Properties predicted by machine learning:

Mo(111)/1L-BiOCl by ML-r2SCAN+rVV10 with HSE06 band edges (remark: this method failed a lab check) => n-type Schottky barrier -0.55 eV
hexagonal Zr5Si [P-62m] by ML-r2SCAN meta-GGA => plasma frequency 2.86 eV
PdBi2/1L-PtTe2 by ML-r2SCAN+rVV10 with HSE06 band edges (remark: this method failed a lab check) => n-type Schottky barrier 0.54 eV
triclinic H13C15N3O3 [P-1] by ML-r2SCAN+rVV10 => hole effective mass 8.7 m₀
trigonal TiFe4Ni10Pt5 [P-3m1] by ML-r2SCAN meta-GGA => formation energy -0.25 eV/atom
rhombohedral Zr3Co8Ni [R3m] by ML-r2SCAN meta-GGA => plasma frequency 2.43 eV
monoclinic ordered CaSSe3 [P21/c], neutral V(S) defect, S-rich limit by ML-r2SCAN meta-GGA => energy of formation 0.73 eV
P42/nmc HfO2(100) on I-42d CuInSe2(101) by ML-r2SCAN+rVV10 with HSE06 band edges => barrier height for holes going from the film to the substrate -3.03 eV
NbC(100)/1L-BiOBr by ML-r2SCAN+rVV10 => work per unit area to rigidly separate the interface 0.45 J/m2
orthorhombic Hf3Co2Ni3Pt [Fmm2] by ML-r2SCAN meta-GGA => plasma frequency 2.71 eV
orthorhombic RhSnSbO6 [P212121] by ML-r2SCAN meta-GGA (remark: without LO-TO splitting) => highest-frequency Γ mode without LO–TO splitting 761 cm-1
tetragonal Ag2MgV2O7(001) surface [P42/mnm] by ML-r2SCAN meta-GGA => surface formation energy 0.55 J/m2